Estimated by a model fitted to DFT

{"compound": "Cmcm NbB(111) on Pnma Co2Si(001)", "method": "estimated r2SCAN+rVV10", "work of separation [J/m^2]": 4.5}
{"compound": "cubic Pd(111) on top of orthorhombic SnS(100)", "method": "estimated r2SCAN+rVV10", "remark": "this method failed a lab check: work of separation", "work of separation [J/m^2]": 1.8}
{"compound": "hexagonal Zn(0001) on top of cubic V3Si(100)", "method": "estimated r2SCAN+rVV10", "work of separation [J/m^2]": 3}
{"compound": "cubic ThRh3(111) on top of cubic NiSi2(111)", "method": "estimated r2SCAN+rVV10", "work of separation [J/m^2]": 3.6}